Estimates for ideal, clean interfaces

Calculations on hexagonal MoC (101̄0) grown on orthorhombic ZrGe (010) with surrogate r²SCAN+rVV10 yield a separation work of 3.55 J/m².